Estimates, from a fitted model

# ML-estimated phononic thermal conductivity [W/m·K]; ML-estimated Debye temperature [K]; ML-estimated average volume per atom [Å³]; ML-estimated formation enthalpy [eV/atom]; ML-estimated bulk modulus [GPa]
Ta3Tl3SnGe3S16 = 0.60 201 24 -0.71 27
Ba0.98Os0.1Fe3.9Sb12.08 (Im-3) = 1.86 290 23 -0.21 90
Na4ZrSe4 = 1.06 197 27 -1.38 23
LiScGa2 = 6.1 383 16.8 -0.56 70
Sr0.45Ba0.45Fe4Sb12 = 1.66 290 23 -0.20 90
ZrCo0.91Ir0.09Sb = 10.4 381 18.6 -0.81 140
SnTl3SbTe7 = 0.384 130 33 -0.21 24
K3TlSb2 = 0.490 152 38 -0.45 17